Values estimated by a neural network

Calculations on Y3GaH16Pd3 (space group Immm) with ML-r2SCAN yield a bare plasma frequency ω_pl of 3.29 eV.